Formula & Method & Result \\
\hline
cubic LuPd (100)/rutile-type RuO₂ (110) & ML-r²SCAN+rVV10 & contact potential difference Φ(LuPd) − Φ(RuO₂) -1.96 eV \\
hexagonal Ho (0001)/hexagonal LaGa₂ (10-12) & ML-r²SCAN+rVV10 & contact potential difference Φ(Ho) − Φ(LaGa₂) -0.42 eV \\
P6/mmm TaB2(10-11) on P63/mmc Ru(0001) & ML-r²SCAN+rVV10 & contact potential difference Φ(TaB₂) − Φ(Ru) -0.63 eV \\
cubic HfN (100)/face-centered cubic Rh (111) & ML-r²SCAN+rVV10 & contact potential difference Φ(HfN) − Φ(Rh) -3.03 eV \\
cubic CoSi₂ (111)/cubic LaRh₂ (100), coincidence cell 2 & ML-r²SCAN+rVV10 & contact potential difference Φ(CoSi₂) − Φ(LaRh₂) 1.46 eV \\
cubic YZn (100)/rock-salt NbN (100) & ML-r²SCAN+rVV10 & contact potential difference Φ(YZn) − Φ(NbN) 0.42 eV \\
monoclinic TaAs₂ (20-1)/Fe2P-type Pd₂Si (11-21) & ML-r²SCAN+rVV10 & contact potential difference Φ(TaAs₂) − Φ(Pd₂Si) 0.14 eV \\
Pm-3m TiRu(100) on P-62m Pd2Si(0001) & ML-r²SCAN+rVV10 & contact potential difference Φ(TiRu) − Φ(Pd₂Si) -0.62 eV \\
tetragonal Ti₂N (110)/NaCl-type PaN (110) & ML-r²SCAN+rVV10 & contact potential difference Φ(Ti₂N) − Φ(PaN) 0.66 eV \\
hexagonal Hf (0001)/cubic TiN (100), coincidence cell 2 & ML-r²SCAN+rVV10 & contact potential difference Φ(Hf) − Φ(TiN) 1.78 eV \\
P6222 TaGe2(10-10) on Im-3m W(100), fit 2 & ML-r²SCAN+rVV10 & contact potential difference Φ(TaGe₂) − Φ(W) -0.20 eV \\
cubic ScS (100)/Cu3Au-type VIr₃ (110) & ML-r²SCAN+rVV10 & contact potential difference Φ(ScS) − Φ(VIr₃) -1.97 eV \\
hexagonal C (0001)/trigonal NiTe₂ (0001) & ML-r²SCAN+rVV10 & contact potential difference Φ(C) − Φ(NiTe₂) -0.35 eV \\
Fd-3m YRh2(110) on R-3m As(0001) & ML-r²SCAN+rVV10 & contact potential difference Φ(YRh₂) − Φ(As) -0.36 eV \\
face-centered cubic Pt (111)/body-centered cubic V (100) & ML-r²SCAN+rVV10 & contact potential difference Φ(Pt) − Φ(V) 1.95 eV \\
Pm-3m LaSn3(110) on Fm-3m TaN(100) & ML-r²SCAN+rVV10 & contact potential difference Φ(LaSn₃) − Φ(TaN) 0.71 eV \\
orthorhombic AuSn₄ (001)/body-centered cubic W (111), coincidence cell 3 & ML-r²SCAN+rVV10 & contact potential difference Φ(AuSn₄) − Φ(W) 0.08 eV \\
rhombohedral PdCoO₂ (0001)/fcc Ni (100), coincidence cell 2 & ML-r²SCAN+rVV10 & contact potential difference Φ(PdCoO₂) − Φ(Ni) -0.47 eV \\
orthorhombic Pt₂Ge₃ (100)/hexagonal MoN (11-20) & ML-r²SCAN+rVV10 & contact potential difference Φ(Pt₂Ge₃) − Φ(MoN) 0.62 eV \\
rhombohedral B₁₃C₂ (0001)/trigonal TiTe₂ (0001) & ML-r²SCAN+rVV10 & contact potential difference Φ(B₁₃C₂) − Φ(TiTe₂) 0.17 eV \\
B1 HoAs (100)/cubic ZrB₁₂ (111) & ML-r²SCAN+rVV10 & contact potential difference Φ(HoAs) − Φ(ZrB₁₂) -1.72 eV \\
tetragonal Ti₄O₅ (001)/hexagonal MoP (10-11) & ML-r²SCAN+rVV10 & contact potential difference Φ(Ti₄O₅) − Φ(MoP) -2.40 eV \\
body-centered cubic W (100)/monoclinic Co₂Al₉ (001) & ML-r²SCAN+rVV10 & contact potential difference Φ(W) − Φ(Co₂Al₉) 0.05 eV \\
cubic PrH₂ (110)/cubic YMg (110) & ML-r²SCAN+rVV10 & contact potential difference Φ(PrH₂) − Φ(YMg) -1.94 eV \\
cubic LaSe (100)/orthorhombic NiGe (001) & ML-r²SCAN+rVV10 & contact potential difference Φ(LaSe) − Φ(NiGe) -2.32 eV \\
tetragonal Zr₂Ni (110)/tetragonal Mn₂Au (001), coincidence cell 2 & ML-r²SCAN+rVV10 & contact potential difference Φ(Zr₂Ni) − Φ(Mn₂Au) -0.69 eV \\
P4/mmm TiAlN2(001) [rock salt (100)] on P6/mmm NbB2(0001), fit 3 & ML-r²SCAN+rVV10 & contact potential difference Φ(TiAlN₂) − Φ(NbB₂) -3.48 eV \\
cubic Ir (100)/CsCl-type ErMg (110) & ML-r²SCAN+rVV10 & contact potential difference Φ(Ir) − Φ(ErMg) 1.87 eV \\
hexagonal LaCu₂ (0001)/monoclinic ZrTe₃ (001) & ML-r²SCAN+rVV10 & contact potential difference Φ(LaCu₂) − Φ(ZrTe₃) -1.17 eV \\
P63/mmc Tl(0001) on P-3m1 Sb2Te(0001) & ML-r²SCAN+rVV10 & contact potential difference Φ(Tl) − Φ(Sb₂Te) -0.69 eV \\
tetragonal Sn (110)/3C-Ag (111) & ML-r²SCAN+rVV10 & contact potential difference Φ(Sn) − Φ(Ag) 0.04 eV \\
Pu2C3-type Y₂C₃ (100)/cubic TaIr₃ (110) & ML-r²SCAN+rVV10 & contact potential difference Φ(Y₂C₃) − Φ(TaIr₃) -1.54 eV \\